Learned estimates of DFT results for known or invented materials (not first-principles results):

formula  space group  case  theory  remark  result
Cs₇Tl₈ReO₁₁  C2/c  (10-1) slab, from the bulk band edges  ML-HSE06 hybrid DFT  -  ionization potential (IP) 3.3 eV
amorphous SiAlZrOx (Si:Al:Zr = 59:30:11)  -  -  ML-r2SCAN with HSE06's shift  a learned potential made the glass; this method failed a lab check  estimated Tauc gap energy ET 5.8 eV
AlAs₀.₃₇₅Sb₀.₆₂₅/AlAs₀.₃₁₂₅Sb₀.₆₈₇₅ interface, pseudomorphic on InP₀.₆₈₇₅Sb₀.₃₁₂₅(001)  -  -  ML-HSE06 + SOC  this method failed a lab check  valence band lineup (first layer measured from the second layer) 0.0 eV
ZnTe  -  chlorine at an interstitial site  an ML model of the study of a defect (r2SCAN, against HSE06's band edges)  further charges may be stable  E_form (mid-gap Fermi level, growth conditions favoring the defect) 2.3 eV
Am3Ni2Se  P63/m  -  ML-r2SCAN meta-GGA  -  shear elastic modulus 25 GPa
NaH₂AsO₄·H₂O  P2₁/m  -  ML-r2SCAN+rVV10  -  average electron effective mass 0.5 mₑ
InAs/In₀.₅Al₀.₁₂₅Ga₀.₃₇₅Sb interface, pseudomorphic on InAs(110)  -  -  ML-HSE06 + SOC  this method failed a lab check  valence band lineup (first layer measured from the second layer) -0.8 eV
Sn  Fm-3m  dilute Pd solute  ML-r2SCAN meta-GGA  -  impurity solution energy relative to its pure element -0.4 eV
Ag₂SnGeS₄  Pmn2₁  nitrogen on the sulfur site  ML-DD-RSH-CAM  further charges may be stable  trap level Et − Ev (0/-) 0.5 eV
Co₄Ga  P-1  (210) slab  ML-r2SCAN meta-GGA  -  electron work function 4.8 eV
Y6Ge3TeS2  C2/m  Ge and Y on each other's sites, charge: 0  ML-r2SCAN meta-GGA  -  formation energy of a close antisite pair 7.4 eV
Fe(110) coating on thortveitite-structured Y₂Si₂O₇(110)  -  -  ML-r2SCAN+rVV10 with HSE06 band edges  -  n-SBH 2.2 eV
Rb₄TlBi(IO₃)₁₀  C2  (100) slab  ML-r2SCAN meta-GGA  -  surface energy per unit area 0.3 J m⁻²
TlSb(P₂O₇)₂  Pna2₁  (010) slab, from the bulk band edges  ML-r2SCAN meta-GGA  -  ionization potential (IP) 10.1 eV
C₁₆H₁₀F₄I₂Rh₆O₂  P-1  -  ML-r2SCAN+rVV10  -  average electron effective mass 5 mₑ
ML α-In₂Se₃ (octahedral In down)/VN(100) interface  -  -  ML-r2SCAN+rVV10  -  Wad (unrelaxed) 0.8 J m⁻²
La₁₆ZnSi₄Bi₁₂  P2/m  -  ML-r2SCAN+rVV10  -  estimated bandgap energy 0.0 eV
Ir(111) coating on cubic perovskite-structured KMgF₃(110)  -  -  ML-r2SCAN+rVV10 with HSE06 band edges  -  n-SBH 4.1 eV
In₉VO₁₆  P-1  -  ML-HSE06 hybrid DFT  -  estimated bandgap energy 3.0 eV
YGe on diamond(110)  -  -  ML-r2SCAN meta-GGA  -  energy per unit interface area 3.7 J m⁻²
RbPBrF₃  P-1  (1-11) slab, from the bulk band edges  ML-r2SCAN meta-GGA  -  ionization potential (IP) 6.4 eV
Al₀.₆₂₅Ga₀.₃₇₅Sb/In₀.₄₃₇₅Ga₀.₅₆₂₅As₀.₇₅Sb₀.₂₅ interface, pseudomorphic on AlAs(001)  -  -  ML-HSE06 + SOC  this method failed a lab check  valence band lineup (first layer measured from the second layer) 0.3 eV
GeNb₂O₇  P2₁/c  -  ML-r2SCAN meta-GGA  without LO-TO splitting  highest optical phonon frequency at Γ 946 1/cm
Ta5CrRe6  Cmmm  -  ML-r2SCAN meta-GGA  -  estimated bandgap energy 0.0 eV
In₀.₈₁₂₅Ga₀.₁₈₇₅As/GaAs₀.₃₁₂₅Sb₀.₆₈₇₅ interface, pseudomorphic on GaAs₀.₁₈₇₅Sb₀.₈₁₂₅(001)  -  -  ML-HSE06 + SOC  this method failed a lab check  valence band lineup (first layer measured from the second layer) -0.5 eV
CaMg₂N₂(0001) (P-3m1) grown on Pt₆Si₅(001) (P2₁/m)  -  -  ML-r2SCAN+rVV10  this method failed a lab check  interfacial work of separation 2.2 J m⁻²
amorphous TaAlBiOx (Ta:Al:Bi = 58:23:19)  -  -  ML-r2SCAN meta-GGA  a learned potential made the glass  εs 17
Sr₂GeTe₂S₂  P2₁/m  (001) slab, from the bulk band edges  ML-r2SCAN+rVV10  -  ionization potential (IP) 3.6 eV
TbCoC₂  Amm2  (100) slab  ML-r2SCAN meta-GGA  -  electron work function 2.1 eV
Al₀.₇₅Ga₀.₂₅As₀.₃₇₅Sb₀.₆₂₅/In₀.₇₅Ga₀.₂₅As₀.₇₅Sb₀.₂₅ interface, pseudomorphic on In₀.₇₅Al₀.₂₅As(110)  -  -  ML-HSE06 + SOC  this method failed a lab check  valence band lineup (first layer measured from the second layer) -0.2 eV
Cu₂HgSiSe₄(110) (Pmn2₁)/InP(110) (F-43m) heterostructure  -  -  ML-r2SCAN+rVV10 with HSE06 band edges  -  valence band lineup (film measured from the substrate) 0.2 eV
Cs₃Bi₇O₉Te₃  P6₃cm  -  ML-r2SCAN meta-GGA  -  mh* 3.1 mₑ